Output of a DFT surrogate (not first-principles results):

compound; space group; system; theory; remark; valence band maximum below the vacuum level [eV]
TlScO2; #59; (001)-oriented surface, from the bulk band edges; ML-r2SCAN meta-GGA; -; 4.47
PaO(SO4); Pnma; (101) surface, from the bulk band edges; ML-HSE06 hybrid DFT; -; 7.17
Mg2ZnO3; #160; (01-18)-oriented surface, from the bulk band edges; ML-HSE06 hybrid DFT; -; 6.34
KPb4O4Cl; #85; (001)-oriented surface, from the bulk band edges; ML-HSE06 hybrid DFT; -; 5.42
NaZnSnSb; #169; (11-20)-oriented surface, from the bulk band edges; ML-HSE06 hybrid DFT; -; 3.82
Ra(OH)Cl; #62; (100)-oriented surface, from the bulk band edges; ML-HSE06 hybrid DFT; -; 6.90
GeHf(AsO4)2; C2/m; (001) surface, from the bulk band edges; ML-r2SCAN meta-GGA; -; 6.74
Be3Ti2O7; #139; (001)-oriented surface, from the bulk band edges; ML-r2SCAN meta-GGA; -; 6.76
Sr2Sn; #62; (101)-oriented surface, from the bulk band edges; ML-r2SCAN meta-GGA; -; 2.96
Bi4Sb2O11; #2; (010)-oriented surface, from the bulk band edges; ML-HSE06 hybrid DFT; -; 6.27
Ho6VBr10; #2; (010)-oriented surface, from the bulk band edges; ML-HSE06 hybrid DFT; 4f levels left out; 3.88
SrCaMgSbAs; #36; (010)-oriented surface, from the bulk band edges; ML-r²SCAN+rVV10; -; 2.86
AgMgVCl6; #131; (112)-oriented surface, from the bulk band edges; ML-HSE06 hybrid DFT; -; 7.54
Mg2ScAlO5; R3m; (10-17) surface, from the bulk band edges; ML-r2SCAN meta-GGA; -; 5.78
Cu4HfSe4; #215; (100)-oriented surface, from the bulk band edges; ML-r2SCAN meta-GGA; -; 4.84
RbC2Br7O6; #2; (010)-oriented surface, from the bulk band edges; ML-r2SCAN meta-GGA; -; 6.60
Zn2(OH)3Cl; P21/m; (20-1) surface, from the bulk band edges; ML-r²SCAN+rVV10; -; 7.30
Cu6Zn2O7; #2; (212)-oriented surface, from the bulk band edges; ML-r2SCAN meta-GGA; -; 5.16
SrCaAl4S8; #3; (110)-oriented surface, from the bulk band edges; ML-r2SCAN meta-GGA; -; 6.76
ZnIrSbS2; Pca21; (010) surface, from the bulk band edges; ML-HSE06 hybrid DFT; -; 5.74
C13H14Cl2N2Ca; #11; (001)-oriented surface, from the bulk band edges; ML-HSE06 hybrid DFT; -; 6.62
Ga3F8; #9; (10-1)-oriented surface, from the bulk band edges; ML-r2SCAN meta-GGA; -; 8.09
ZrTiVO6; #29; (010)-oriented surface, from the bulk band edges; ML-r2SCAN meta-GGA; -; 6.16
ZnCrTeO6; #163; (10-11)-oriented surface, from the bulk band edges; ML-HSE06 hybrid DFT; -; 8.13
BH13C16BrO3F4; #8; (510)-oriented surface, from the bulk band edges; ML-r2SCAN meta-GGA; -; 5.90
Ba3Bi(CO3)F7; Cmcm; (010) surface, from the bulk band edges; ML-r2SCAN meta-GGA; -; 6.74
Sr2AuScO6; #2; (012)-oriented surface, from the bulk band edges; ML-HSE06 hybrid DFT; -; 6.93
Cd2As4Te13; #2; (10-1)-oriented surface, from the bulk band edges; ML-HSE06 hybrid DFT; -; 5.12
Mg2Si5O12; #51; (201)-oriented surface, from the bulk band edges; ML-HSE06 hybrid DFT; -; 8.48
BaErAgSe3; Cmcm; (130) surface, from the bulk band edges; ML-HSE06 hybrid DFT; 4f levels left out; 4.60
MgAl2ZnCr2S8; #74; (103)-oriented surface, from the bulk band edges; ML-r²SCAN+rVV10; -; 6.20
Ba2SiS4; #11; (100)-oriented surface, from the bulk band edges; ML-r²SCAN+rVV10; -; 5.01